Neural-network predictions (not simulated directly)

We ran ML-HSE06 on MgTcSi$_{62}$ (R3m) and found that its predicted VBM–CBM gap is 0.68 eV.